A fitted model's guesses for materials that may not exist (not calculations):

Calculations on the (110) surface of Os2CuSn [Fm-3m] with ML-r²SCAN+rVV10 yield a surface energy of 1.81 J/m^2.

With ML-DFT-r2SCAN, we obtain for the (10-10) surface of O9 Ra1 Si4 [P-6c2] a surface energy of 1.52 J/m^2.

With ML-r²SCAN+rVV10, we obtain for the (0001) surface of Ag1 Cu1 Pt2 [R-3m] a surface energy of 1.54 J/m^2.

Calculations on the (110) surface of Ca1 In2 Pu3 [P4/mmm] with ML-DFT-PBEsol yield a surface energy of 0.92 J/m^2.

With ML-DFT-r2SCAN, we obtain for the (001) surface of Fe1 Mn4 V3 [P4/mmm] a surface energy of 2.27 J/m^2.

With ML-r²SCAN+rVV10, we obtain for the (111) surface of Y6Ir5 [C2/m] a surface energy of 1.52 J/m^2.

With ML-DFT-r2SCAN, we obtain for the (210) surface of Co8PdS8 [Fm-3m] a surface energy of 1.03 J/m^2.

With ML-DFT-r2SCAN, we obtain for the (100) surface of Al1 As3 In2 [I-4m2] a surface energy of 0.65 J/m^2.

With ML-DFT-r2SCAN, we obtain for the (01-18) surface of N2 Zr3 [R-3m] a surface energy of 1.88 J/m^2.

Calculations on the (001) surface of Zr10Al3BiP3C [P4/mmm] with ML-DFT (LDA) yield a surface energy of 0.98 J/m^2.

With ML-DFT-r2SCAN, we obtain for the (10-10) surface of Nb1 Ru1 Ti1 [P3m1] a surface energy of 2.76 J/m^2.

With ML-DFT-r2SCAN, we obtain for the (011) surface of Cs2 O10 Se2 U1 [Pnma] a surface energy of 0.22 J/m^2.

Calculations on the (10-10) surface of B2 C2 Ti2 W1 [P-6m2] with ML-DFT-r2SCAN yield a surface energy of 2.88 J/m^2.

Calculations on the (110) surface of VTa3Fe4 [Pm-3m] with ML-DFT-r2SCAN yield a surface energy of 2.57 J/m^2.

With ML-DFT-r2SCAN, we obtain for the (100) surface of Cu5 Hf1 Pd6 [Cmmm] a surface energy of 1.73 J/m^2.

With ML-r²SCAN+rVV10, we obtain for the (010) surface of In2 Se2 Sr1 Te2 [Cccm] a surface energy of 0.42 J/m^2.

Calculations on the (11-26) surface of Ga8 Mo1 Zr3 [R3m] with ML-DFT-r2SCAN yield a surface energy of 1.32 J/m^2.

Calculations on the (110) surface of Al16 Dy1 Mn4 Yb1 Zr4 [I4/mmm] with ML-DFT-r2SCAN yield a surface energy of 1.71 J/m^2.

Calculations on the (10-11) surface of K1 Se2 Sm1 [R-3m] with ML-r²SCAN+rVV10 yield a surface energy of 0.66 J/m^2.

With ML-r²SCAN+U+rVV10, we obtain for the (001) surface of CuMoO4 [C2/m] a surface energy of 0.43 J/m^2.

With ML-DFT-r2SCAN, we obtain for the (010) surface of Hf1 Nb4 Ru1 Ti2 [C2/m] a surface energy of 2.16 J/m^2.

With ML-DFT-r2SCAN, we obtain for the (112) surface of In9SnAs7Au14 [P21/c] a surface energy of 0.58 J/m^2.

With ML-DFT-r2SCAN, we obtain for the (11-2) surface of Ag15 Co8 Ga1 Mg8 Se32 [P2] a surface energy of 0.43 J/m^2.

With ML-DFT-r2SCAN, we obtain for the (11-20) surface of LaPo2O5Cl [P3m1] a surface energy of 0.64 J/m^2.